Machine-learning estimates, not calculations

Task: estimate the estimated r2SCAN meta-GGA result for Te(i) migration in monoclinic Al2O3 [C2/m] (θ-phase, doubly negative).
Answer: migration barrier 1.19 eV

Q: What does estimated HSE06 hybrid DFT give for sodium in an interstitial position adjacent to copper in an interstitial position in α-quartz O2Si [P3221]?
A: The pair binding energy for E_F at the CBM (positive if bound) is -0.01 eV.

Q: What does surrogate HSE06 hybrid DFT give for Mo on Hf's site next to Zr on Hf's site in HfO2 [Pca21]?
A: The pair binding energy for E_F at the CBM (positive if bound) is -0.31 eV.

Q: What does ML-predicted HSE06 hybrid DFT give for a platinum substitutional adjacent to an oxygen substitutional in Si (remark: shallow levels aren't counted)?
A: The charge-state transition level (+1/+2) referenced to the VBM is 0.15 eV.